Formula & Space group & Method & 650 nm reflectance [%] \\
\hline
Y$_{4}$RhTe$_{2}$S & #10 & ML-r2SCAN & 27.3 \\
Ti$_{2}$V$_{2}$SeC$_{3}$ & #194 & ML-r2SCAN & 54.6 \\